Estimated by a model fitted to DFT

estimated HSE06 run on monoclinic zirconium oxide, Zn_Zr–Hf_Zr (remark: shallow levels aren't counted) finished: ε(-/2-) − Ev = 1.2 eV
ML-HSE06 run on beta-carborundum, H_i–Ru_Si (remark: shallow levels aren't counted) finished: ε(2+/+) − Ev = 0.39 eV
ML-predicted HSE06 run on tungstenite (tungsten(IV) sulfide) [P63/mmc], F_S–Ba_W finished: binding energy Eb for p-type limit, EF = Ev (positive if bound) = 1.92 eV
surrogate HSE06 run on wurtzite gallium mononitride, Li_i–Vac_N (remark: shallow levels aren't counted) finished: ε(+/0) − Ev = 2.41 eV
ML-estimated HSE06 run on zinc-blende gallium monophosphide, N_P–Li_Ga finished: binding energy Eb for Li_Ga^{2-} + N_P^{0} ⇌ (Li_Ga-N_P)^{2-} (positive if bound) = 0.59 eV
ML-estimated HSE06 run on α-quartz germanium oxide, Li_i–Vac_O finished: binding energy Eb for Fermi level at the host's own trapped hole's level (positive if bound) = -0.98 eV
estimated r²SCAN run on C54 titanium disilicide, vacancy-mediated zirconium diffusion on the silicon sublattice finished: migration barrier = 1.56 eV
ML-predicted r²SCAN run on garnet Y3Al5O12, sulfur hopping between interstitial positions, +2 charge state finished: migration barrier = 1.19 eV
ML-predicted HSE06 run on monoclinic HfO2 [P21/c], interstitial C next to interstitial Co finished: binding energy Eb for n-type limit, EF = Ec (positive if bound) = 0.49 eV
ML-r²SCAN run on zinc-blende cadmium(II) telluride, vanadium hopping between interstitial positions, +2 charge state finished: migration barrier = 0.96 eV
surrogate HSE06 run on cuprite dicopper oxide, P_Cu–P_Cu finished: binding energy Eb for P_Cu^{0} + P_Cu^{0} ⇌ (P_Cu-P_Cu)^{0} (positive if bound) = 0.66 eV
ML-estimated HSE06 run on bixbyite indium sesquioxide, Na_In–Hf_In finished: binding energy Eb for Hf_In^{+} + Na_In^{0} ⇌ (Hf_In-Na_In)^{+} (positive if bound) = 0.3 eV